Estimated by a model fitted to DFT

According to ML-predicted DFT-HSE06, the complex formed by Zn on the C site and Ga on the Si site in 4H-SiC (P63mc) has an association energy ((Ga_Si–Zn_C)[0] from Ga_Si[−1] + Zn_C[+1], positive = bound) of 1.08 eV.
According to ML-predicted DFT-HSE06, the complex formed by N on the O site and In on the Al site in sapphire (Al2O3) (remark: shallow levels aren't counted) has a (+1/0) CTL above the VBM of 1.42 eV.
At the ML-DFT-HSE06 level, the complex formed by S on the O site and Ba on the Hf site in ferroelectric orthorhombic HfO2 (remark: shallow levels aren't counted) shows a (−2/−3) CTL above the VBM of 5.95 eV.
At the ML-DFT-HSE06 level, the complex formed by interstitial Na and a vacancy in Si (remark: shallow levels aren't counted) shows a (−1/−2) CTL above the VBM of 1 eV.
According to estimated DFT-HSE06, the complex formed by Si on the Al site and La on the Al site in AlN has an association energy (neutral pair from neutral constituents, positive = bound) of 0.49 eV.
At the ML-predicted DFT-HSE06 level, the complex formed by interstitial Mn and W on the Hf site in HfZrO4 (Pc) (alloy in an ordered configuration) (remark: shallow levels aren't counted) shows a (0/−1) CTL above the VBM of 4.36 eV.
According to ML-DFT-HSE06, the complex formed by interstitial F and W on the Ga site in GaAs has an association energy (neutral pair from neutral constituents, positive = bound) of 1.53 eV.
At the ML-estimated DFT-HSE06 level, the complex formed by interstitial Mn and Te on the O site in monoclinic ZrO2 shows an association energy ((Te_O–Mn_i)[+8] from Te_O[+4] + Mn_i[+4], positive = bound) of -2.14 eV.
At the ML-predicted DFT-HSE06 level, B on Ga's site next to B on Ga's site in wurtzite GaN (P63mc) (remark: shallow levels aren't counted) shows a (+1/0) CTL above the VBM of 0.6 eV.
At the estimated DFT-HSE06 level, the complex formed by interstitial Na and an O vacancy in low quartz (SiO2) shows an association energy ((V_O–Na_i)[+1] from V_O[0] + Na_i[+1], positive = bound) of -0.02 eV.
At the surrogate DFT-HSE06 level, Ga on Si's site next to Y on Si's site in β-Si3N4 (P63/m) shows an association energy (Fermi level at the conduction band minimum, positive = bound) of -0.72 eV.
At the ML-DFT-HSE06 level, the complex formed by Zr on the Ti site and C on the Ti site in rutile (TiO2) shows an association energy (neutral pair from neutral constituents, positive = bound) of 0.1 eV.
At the ML-DFT-r2SCAN level, Cr migration by the interstitial mechanism in In2O3 (Ia-3) (bixbyite, charge +1) shows a migration barrier of 0.9 eV.